-- ML-estimated atomic volume of AlHNBr [Pnma, #62] is 16.46 Å³
-- ML-estimated bandgap of Yb2Ir5O13 is 1.0 electronvolts